Output of a DFT surrogate for known or invented materials (not calculations)

We ran ML-r²SCAN+rVV10 on amorphous Ge46Sb14Se40 (remark: a learned potential made the glass) and found that its formation energy per atom (E_form) is -0.05 eV atom⁻¹.
We ran ML-r²SCAN+rVV10 on amorphous 39.9Al₂O₃–60.1TiO₂ (mol%) (remark: a learned potential made the glass) and found that its formation energy per atom (E_form) is -3.26 eV atom⁻¹.
When amorphous Al82P18 oxide is calculated with ML-r²SCAN+rVV10 (remark: a learned potential made the glass), the formation energy per atom (E_form) is -3.05 eV atom⁻¹.
We ran ML-r²SCAN+rVV10 on a-Ga₂₂Au₂₉S₄₉ (remark: a learned potential made the glass) and found that its formation energy per atom (E_form) is -0.45 eV atom⁻¹.
When a-Nb₅₉Si₃₁P₁₀ is calculated with ML-r2SCAN meta-GGA (remark: a learned potential made the glass), the formation energy per atom (E_form) is -0.49 eV atom⁻¹.
We ran ML-r²SCAN+rVV10 on amorphous Te60Mg40 oxide (remark: a learned potential made the glass) and found that its formation energy per atom (E_form) is -1.71 eV atom⁻¹.
We ran ML-r²SCAN+rVV10 on amorphous Mg13Ge87 (remark: a learned potential made the glass) and found that its formation energy per atom (E_form) is 0.11 eV atom⁻¹.
We ran ML-r²SCAN+rVV10 on amorphous Hf82Ba11Zr5Si2 oxynitride with 33% N (remark: a learned potential made the glass) and found that its formation energy per atom (E_form) is -2.99 eV atom⁻¹.
When amorphous 85Nb₂O₅–15Al₂O₃ (mol%) is calculated with ML-r²SCAN+rVV10 (remark: a learned potential made the glass), the formation energy per atom (E_form) is -2.88 eV atom⁻¹.
We ran ML-r²SCAN+rVV10 on amorphous Sr70Al22As8 oxide (remark: a learned potential made the glass) and found that its formation energy per atom (E_form) is -3.06 eV atom⁻¹.
We ran ML-r²SCAN+rVV10 on a-Ge₃₂Se₆₂Te₆ (remark: a learned potential made the glass) and found that its formation energy per atom (E_form) is -0.17 eV atom⁻¹.
We ran ML-r2SCAN meta-GGA on Fe₆₃B₂₇Bi₁₀ amorphous alloy (remark: a learned potential made the glass) and found that its formation energy per atom (E_form) is 0.12 eV atom⁻¹.
When amorphous 90.7ZnO–9.3Al₂O₃ (mol%) is calculated with ML-r²SCAN+rVV10 (remark: a learned potential made the glass), the formation energy per atom (E_form) is -1.87 eV atom⁻¹.
When a-Sb₁₇P₁₀Te₄₃S₃₀ is calculated with ML-r²SCAN+rVV10 (remark: a learned potential made the glass), the formation energy per atom (E_form) is -0.03 eV atom⁻¹.
When amorphous 77.2SnO₂–17In₂O₃–5.8MgO (mol%) is calculated with ML-r²SCAN+rVV10 (remark: a learned potential made the glass), the formation energy per atom (E_form) is -1.80 eV atom⁻¹.
We ran ML-r²SCAN+rVV10 on amorphous 69.1HfO₂–21.2Y₂O₃–9.7SiO₂ (mol%) (remark: a learned potential made the glass) and found that its formation energy per atom (E_form) is -3.73 eV atom⁻¹.
We ran ML-r2SCAN meta-GGA on Ni₆₈Y₁₈Au₁₄ amorphous alloy (remark: a learned potential made the glass) and found that its formation energy per atom (E_form) is -0.17 eV atom⁻¹.
When a-Sb₂₁Ge₆Se₅₇S₁₆ is calculated with ML-r²SCAN+rVV10 (remark: a learned potential made the glass), the formation energy per atom (E_form) is -0.10 eV atom⁻¹.
We ran ML-r²SCAN+rVV10 on amorphous Pb55Y45 oxide (remark: a learned potential made the glass) and found that its formation energy per atom (E_form) is -2.42 eV atom⁻¹.
When a-Ga₄₇In₇S₄₆ is calculated with ML-r²SCAN+rVV10 (remark: a learned potential made the glass), the formation energy per atom (E_form) is -0.59 eV atom⁻¹.
When Mo₆₉Hf₃₁ amorphous alloy is calculated with ML-r2SCAN meta-GGA (remark: a learned potential made the glass), the formation energy per atom (E_form) is 0.17 eV atom⁻¹.
When a-Sb₃₀Ge₇Se₆₃ is calculated with ML-r²SCAN+rVV10 (remark: a learned potential made the glass), the formation energy per atom (E_form) is -0.18 eV atom⁻¹.
We ran ML-r2SCAN meta-GGA on Cu₆₇Nb₂₇Zr₆ amorphous alloy (remark: a learned potential made the glass) and found that its formation energy per atom (E_form) is 0.10 eV atom⁻¹.
When amorphous 44.5In₂O₃–43.8ZnO–11.7Nb₂O₅ (mol%) is calculated with ML-r²SCAN+rVV10 (remark: a learned potential made the glass), the formation energy per atom (E_form) is -1.95 eV atom⁻¹.
We ran ML-r²SCAN+rVV10 on a-Sb₄Ta₈₈S₈ (remark: a learned potential made the glass) and found that its formation energy per atom (E_form) is -0.01 eV atom⁻¹.
We ran ML-r²SCAN+rVV10 on amorphous 43.9Al₂O₃–56.1SrO (mol%) (remark: a learned potential made the glass) and found that its formation energy per atom (E_form) is -3.26 eV atom⁻¹.
When a-Si₀.₉₅Ca₀.₀₅O₁.₂₀₉N₀.₄₉₄ is calculated with ML-r²SCAN+rVV10 (remark: a learned potential made the glass), the formation energy per atom (E_form) is -2.34 eV atom⁻¹.
We ran ML-r2SCAN meta-GGA on a-Co₆₀B₄₀ (remark: a learned potential made the glass) and found that its formation energy per atom (E_form) is -0.04 eV atom⁻¹.
We ran ML-r²SCAN+rVV10 on a-As₃₃Ga₁₄Te₅₃ (remark: a learned potential made the glass) and found that its formation energy per atom (E_form) is -0.02 eV atom⁻¹.
When amorphous 38.8La₂O₃–56.1HfO₂–5Al₂O₃ (mol%) is calculated with ML-r²SCAN+rVV10 (remark: a learned potential made the glass), the formation energy per atom (E_form) is -3.72 eV atom⁻¹.
When amorphous 46.2In₂O₃–21.8Ga₂O₃–21.8ZnO–10.1ZrO₂ (mol%) is calculated with ML-r²SCAN+rVV10 (remark: a learned potential made the glass), the formation energy per atom (E_form) is -1.94 eV atom⁻¹.
We ran ML-r²SCAN+rVV10 on amorphous Zr75Ta13Ti12 oxide (remark: a learned potential made the glass) and found that its formation energy per atom (E_form) is -3.54 eV atom⁻¹.